Q: What does ML-r2SCAN+U+rVV10 give for monoclinic PbCd2I8 (space group C2/m)?
A: The hole density of states mass is 3.1 m_e.

Task: estimate the ML-HSE06 result for CH6BeCl3As (space group Pc).
Answer: predicted band gap with spin-orbit coupling 5.9 eV

Q: What does ML-r²SCAN give for trigonal Na3AcU2O9 (space group P-3m1)?
A: The distance to the next conduction band is 0.1 eV.

Q: What does ML-r²SCAN give for trigonal K2NpUCu2 (space group P-3m1)?
A: The magnetisation is 0.00 T.

Task: estimate the ML-r2SCAN shifted to the HSE06 gap result for rhombohedral CaPd(BO3)2 (space group R-3).
Answer: refractive index at long wavelengths 2.2

Q: What does ML-r²SCAN give for tetragonal La2Au3Zn4Sn (space group P-4m2)?
A: The colour CIELAB (L*) is 80.

Task: estimate the ML-r²SCAN result for tetragonal Co5Al4Si (space group P4/mmm).
Answer: vibrational free energy (1000 K) -249 meV/atom

Task: estimate the ML-r²SCAN result for tetragonal Ca4In27Ga2Sn37 (space group I4/m).
Answer: formation energy with spin-orbit coupling -0.1 eV/atom

Task: estimate the ML-r2SCAN shifted to the HSE06 gap result for rhombohedral KLi6TaO6 (space group R-3m).
Answer: Abbe number 45

Q: What does ML-r²SCAN give for orthorhombic Sn5W2Fr (space group P21212)?
A: The resistivity times mean free path along worst axis is 102 ×10⁻¹⁶ Ω m².

Q: What does ML-r2SCAN+rVV10 give for monoclinic Ta2NiS6 (space group C2/m)?
A: The absorption of a small sphere in water (700 to 1350 nm) is 3.9 μm²/μm³.

Q: What does ML-r2SCAN+U give for SrLaMnO4 (space group I4mm)?
A: The bulk over shear modulus is 2.0.

Task: estimate the ML-r²SCAN result for tetragonal Zr2TaAu2 (space group P4/mbm).
Answer: bulk over shear modulus 2.9

Task: estimate the ML-r²SCAN result for rhombohedral ZnMn4 (space group R-3m).
Answer: permittivity at 633 nm (ε2) 16

Q: What does ML-r²SCAN give for rhombohedral Zr2CoZn3 (space group R-3m)?
A: The resistivity times mean free path is 16 ×10⁻¹⁶ Ω m².

Task: estimate the ML-r²SCAN result for Sc2Se (space group P4/nmm).
Answer: permittivity at 633 nm (ε1) 1

Task: estimate the ML-r2SCAN+rVV10 result for tetragonal P5H14C5S2 (space group I41/a) (for T = 300 K).
Answer: tunnelling percent of conductivity 28

Q: What does ML-r²SCAN give for monoclinic Cs2KBe3H9 (space group P21/c)?
A: The widest phonon gap is 483 cm-1.

Task: estimate the ML-r2SCAN+rVV10 and r2SCAN result for hexagonal Ba3As2Bi (space group P-62m).
Answer: largest longitudinal d 2 pC/N

Task: estimate the ML-r2SCAN+rVV10 result for orthorhombic Rb2Th2S5 (space group Cmce).
Answer: highest longitudinal phonon frequency at gamma 341 cm-1

Q: What does ML-HSE06 give for orthorhombic RaMn2Te9O (space group Pnn2)?
A: The reflectance below the gap is 0.30.

Task: estimate the ML-r²SCAN result for orthorhombic Sc2Al4CuSi2Mo3Au3 (space group Pmmm).
Answer: lowest plasma frequency 2.1 eV

Task: estimate the ML-r²SCAN result for trigonal Y3Mn2Ga (space group P-3m1).
Answer: states at Fermi level 0.7 per eV per atom

Task: estimate the ML-r²SCAN result for triclinic La2Er2In3Ga3N10 (space group P-1).
Answer: density 7.6 g/cm³